Machine-learning estimates, not calculations

estimated HSE06 hybrid DFT run on zinc blende ZnS in F-43m, No. 216, Mg_Zn-O_S associate finished: E_b for Fermi energy at mid-gap (energy cost of separating the pair) = 0.46 eV
ML-estimated HSE06 hybrid DFT run on 4H-SiC in P63mc, Ti on C's site next to interstitial K finished: E_b for (Ti_C-K_i)⁺ from Ti_C⁰ + K_i⁺ (energy cost of separating the pair) = 0.45 eV
ML-estimated HSE06 hybrid DFT run on zinc telluride, Si_Zn-Na_i associate finished: E_b for (Si_Zn-Na_i)³⁺ from Si_Zn²⁺ + Na_i⁺ (energy cost of separating the pair) = -0.64 eV
ML-estimated HSE06 hybrid DFT run on bromellite (beryllium monoxide), complex of In replacing Be and the vanadium interstitial (remark: shallow levels aren't counted) finished: (2-/4-) charge transition level above the VBM = 9.42 eV